Surrogate-model predictions

Within ML-r2SCAN+rVV10, Ba(110) on a N-ended Ta₂N(0001) substrate (remark: this method has passed no lab check, and failed one on pairs that react) is found to have a work of separation W_sep of 2.2 J/m2.

the I4₁/amd YSi₂(001)/Fm-3m VN(100) interface was studied in ML-r2SCAN+rVV10, where its work of separation W_sep equals 1.8 J/m2.

Within ML-r2SCAN+rVV10, the Fm-3m LaSb(100)/P4/nmm TaMoN(001) interface is found to have a work of separation W_sep of 1.2 J/m2.

the P-3m1 Co₂AlSi₂(0001)/C2/m NbAs₂(20-1) interface was studied in ML-r2SCAN+rVV10, where its work of separation W_sep equals 1.9 J/m2.

the R-3c Al₂O₃(0001)/P-4m2 AlInAs₂(100) [zincblende (110)] interface was studied in ML-r2SCAN+rVV10, where its work of separation W_sep equals 0.9 J/m2.

Pd(001) on Ga2O3(11−20) (corundum structure) was studied in ML-r2SCAN+rVV10 (remark: this method failed a lab check: a work of adhesion's change between two substrates), where its work of separation W_sep equals 1.4 J/m2.

Within ML-r2SCAN+rVV10, Fm-3m K2S(110) on I-42m Cu2ZnSiTe4(110) is found to have a work of separation W_sep of 0.6 J/m2.

Within ML-r2SCAN+rVV10, the Fm-3m Ir₂P(100)/I4₁/amd MoB(001) interface is found to have a work of separation W_sep of 5.7 J/m2.

the Pnma MoGe₂(001)/P4/nmm Ba₂OTe(001) interface was studied in ML-r2SCAN+rVV10 (remark: this method failed a lab check: work of separation), where its work of separation W_sep equals 0.7 J/m2.

the Cmcm Pd₃Te₂(110)/I4/mmm Sr₄P₂O(110) interface was studied in ML-r2SCAN+rVV10 (remark: this method failed a lab check: work of separation), where its work of separation W_sep equals 1 J/m2.

P63/mmc CuS(0001) on R-3m Ca2Pt3O8(0001) was studied in ML-r2SCAN+rVV10 (remark: this method failed a lab check: work of separation), where its work of separation W_sep equals 1.2 J/m2.

the Pm-3m ScRh₃(100)/Fm-3m YB₁₂(110) interface was studied in ML-r2SCAN+rVV10, where its work of separation W_sep equals 4.8 J/m2.